* MgV3O(PO4)3 (#1), for T = 300 K: ML-r²SCAN+U lattice thermal conductivity κ_pure of isotopically pure material 4.0 W/mK